Estimates, from a fitted model

ML-estimated ε_∞:
BaEuGaO₄ [I4/mmm], 3.9
FeAs3, 25
La₂Cd₀.₀₈Mn₀.₉₂CoO₆, 5.7
SiIr₂O₆, 9
Dy₂Zr₂O₇, 4.2
Cd₂Si, 17
SrCu₃Sn₄O₁₂, 4.6
Cu₁.₈₂Ag₀.₁₈ZnSiSe₄, 7.1